Estimates, from a fitted model

For each compound: ML-estimated Debye temperature θ_D [kelvin]; ML-estimated highest optical mode frequency [cm⁻¹]; ML-estimated bulk modulus B [GPa]; ML-estimated melting point [kelvin]; ML-estimated Knoop hardness [GPa]
O0.05La0.95 = 154 172 30 1168 0.60
Ni2 P1 Sb1 = 322 387 130 1239 5.8
Cu3 F15 Fe2 Sc1 = 368 658 44 999 3.62
NbMn = 433 244 160 2085 7.2
Ba1 P1 Sn1 = 219 294 42 1369 2.52
N2 Pd2 Te1 = 262 738 110 1072 4.68
B1 Ir2 Nb5 = 363 475 270 2329 12.4
Au1 Ir1 = 245 168 250 1760 1.89
Co2ZrC8I2O8 = 238 2010 19 935 3.72
Cr4Ti2Si5 = 640 466 160 1803 12.3
MgNb2C (space group P63/mmc) = 478 630 150 2108 4.77
Nd1 Pd2 Sn1 (space group #225) = 193 167 100 1539 3.40
Al1 Au2 Fe1 (space group #225) = 201 221 160 1211 2.55
C1 Ce1 Nd2 Si2 (space group #123) = 281 515 77 1713 4.90
Mo0.59Ta0.41 = 364 256 240 2785 4.94
Ag2 K2 Mo1 Se4 = 149 306 20 1016 1.42